Surrogate-model predictions

With ML-predicted DFT-HSE06, we obtain for migration of the Si interstitial in zinc-blende GaP in F4̄3m, #216 (charge state 0) a migration barrier of 0.82 eV. With estimated DFT-r2SCAN, we obtain for migration of the N interstitial in monoclinic HfO₂ in P2₁/c, #14 (charge state -3) a migration barrier of 2.29 eV. With estimated DFT-HSE06, we obtain for migration of the Al interstitial in zinc-blende InP in F4̄3m, #216 (charge state +1) a migration barrier of 1.26 eV. With estimated DFT-HSE06, we obtain for migration of the Co interstitial in zinc-blende ZnS in F4̄3m, #216 (charge state 0) a migration barrier of 0.4 eV. With ML-estimated DFT-r2SCAN, we obtain for migration of the Pd interstitial in hexagonal La₂O₃ in P3̄m1, #164 (charge state +3) a migration barrier of 1.61 eV. With estimated DFT-r2SCAN, we obtain for migration of the Ti interstitial in zinc-blende GaSb in F4̄3m, #216 (charge state +4) a migration barrier of 1.53 eV. With ML-DFT-r2SCAN, we obtain for migration of the vanadium interstitial in monoclinic ZrO₂ in P2₁/c, #14 (charge state +1) a migration barrier of 2.65 eV. Calculations on W migration by the interstitial mechanism in Al2O3 in R-3c (corundum, charge +6) with ML-estimated DFT-r2SCAN yield a migration barrier of 4.93 eV. Calculations on migration of the C interstitial in zinc-blende ZnTe in F4̄3m, #216 (charge state -2) with ML-predicted DFT-HSE06 yield a migration barrier of 0.92 eV. With ML-estimated DFT-r2SCAN, we obtain for vanadium migration by the interstitial mechanism in BAs in F-43m (zinc-blende, charge 0) a migration barrier of 2.59 eV. With estimated DFT-r2SCAN, we obtain for migration of the vanadium interstitial in anatase TiO₂ in I4₁/amd, #141 (charge state +2) a migration barrier of 1.34 eV. With ML-predicted DFT-r2SCAN, we obtain for W migration by the interstitial mechanism in Y2O3 in Ia-3 (bixbyite, charge 0) a migration barrier of 1.86 eV.